NaLuP2S6 in Fmm2, at 300 K by ML-r2SCAN+rVV10 → isotopically pure lattice thermal conductivity 1.06 W/(m K)